Rb<sub>9</sub>Tl<sub>14</sub>ZnPt<sub>7</sub>F<sub>39</sub> in P4/mbm was studied in ML-r²SCAN (remark: without LO-TO splitting), where its highest zone-center phonon equals 548 cm⁻¹.

Mg<sub>4</sub>ThTi<sub>5</sub>O<sub>16</sub> in Pmmm was studied in ML-r²SCAN, where its estimated band gap equals 2.70 eV.